Estimates from a network trained on simulations (not first-principles results)

formula & space group & theory & remark & ω$_{max}$(Γ) [1/cm] \\
\hline
Ti$_3$Ga$_2$MgO$_{10}$ & Amm2, no. 38 & ML-hybrid DFT (HSE06) & without LO-TO splitting & 846 \\
Cu6TiF12 & R-3 & ML-DFT (r2SCAN) & without LO-TO splitting & 574 \\